Output of a DFT surrogate for materials that may not exist (not calculations):

trigonal SrY<sub>6</sub>MnNiIr (P-3m1) was studied in ML-r2SCAN, where its stiffness matrix element C<sub>11</sub> equals 72 GPa. Within ML-r2SCAN, tetragonal Bi<sub>6</sub>NiAl (I4/mmm) is found to have a stiffness matrix element C<sub>11</sub> of 73 GPa. triclinic Ni<sub>3</sub>Zr<sub>2</sub>Cl<sub>14</sub> (P-1) was studied in ML-r2SCAN, where its stiffness matrix element C<sub>11</sub> equals 39 GPa. Within ML-r2SCAN, triclinic Y<sub>8</sub>Sc<sub>2</sub>As<sub>5</sub>N<sub>5</sub> (P1) is found to have a stiffness matrix element C<sub>11</sub> of 184 GPa. Within ML-r2SCAN, CsSmO2 (P63/mmc) is found to have a stiffness matrix element C<sub>11</sub> of 165 GPa. Within ML-r2SCAN, orthorhombic Sr<sub>2</sub>NiGaGe<sub>5</sub> (Amm2) is found to have a stiffness matrix element C<sub>11</sub> of 112 GPa. Within ML-r2SCAN, tetragonal Sc<sub>2</sub>V<sub>2</sub>Ge<sub>2</sub>C (I4/mmm) is found to have a stiffness matrix element C<sub>11</sub> of 262 GPa. hexagonal Ni<sub>2</sub>Ga<sub>2</sub>Sb (P6<sub>3</sub>/mmc) was studied in ML-r2SCAN, where its stiffness matrix element C<sub>11</sub> equals 183 GPa.